The (010) facet of orthorhombic Al2PbO4 (Pnma) was studied in ML-GGA-PBEsol, where its ionisation energy equals 5.22 eV.
The (112) surface of Hg2Cd2ZnSe5 (C2) was studied in ML-r²SCAN, where its ionisation energy equals 5.79 eV.